1. (21-30) CuNi3S8 surface in R-3: ML-DFT-r2SCAN specific surface energy 0.61 J/m^2
2. (101) Ti7Mo13 surface in P4/mmm: ML-DFT-r2SCAN specific surface energy 2.84 J/m^2